compound; symmetry; functional; direct-transition absorption onset at α = 10 × 10⁴ cm⁻¹ [eV]
NdSc(AsO4)2; P-3m1; ML-r2SCAN shifted to the HSE06 gap; 6.44